Properties predicted by machine learning for real and hypothetical materials:

Calculations on triclinic C₁₄H₁₄IN₃O₂ (space group P1̄, #2) with ML-r2SCAN+rVV10 shifted to the HSE06 gap yield a theoretical maximum power conversion efficiency of a 0.5 μm thick solar cell from direct absorption of 1.6 %.

Calculations on tetragonal AgYTe₂(100) with a cubic Ir(100) overlayer with ML-r2SCAN+rVV10 with HSE06 band edges (remark: this method failed a lab check) yield a Schottky barrier height for holes of 0.30 eV.

With ML-r²SCAN, we obtain for orthorhombic Sr₂Pd₅Ag₅ (space group Pmmm, #47) an elastic stiffness C11 of 145 GPa.

Calculations on orthorhombic LaAgSe₂ (space group P2₁2₁2₁, #19) with ML-r²SCAN yield a binding energy of the hole polaron of 35 meV.

With ML-r2SCAN+U, we obtain for triclinic Ca₃GaMoO₈ (space group P1̄, #2) a hole density-of-states effective mass of 7.9 m0.

With ML-r2SCAN+rVV10 shifted to the HSE06 gap, we obtain for triclinic Cs₄Pb₂SF₁₀ (space group P1, #1) a RI at 589 nm (along c) of 1.70.

Calculations on rhombohedral CaSbO₃ (space group R3, #146) with ML-r²SCAN yield a longitudinal elastic wave velocity (v_l) of 5.74 km s⁻¹.

With ML-r²SCAN, we obtain for monoclinic IrV₆Fe₂ (space group C2/m, #12) a root mean square (RMS) electron velocity on the Fermi surface of 2.93 ×10⁵ m/s.